Sr<sub>2</sub>LaNi<sub>9</sub> (R-3m)
functional: ML-r2SCAN
formation energy: -0.1 eV per atom

Si(001)–Ta<sub>5</sub>B<sub>6</sub> interface
functional: ML-r2SCAN
interface energy: 1.8 J/m²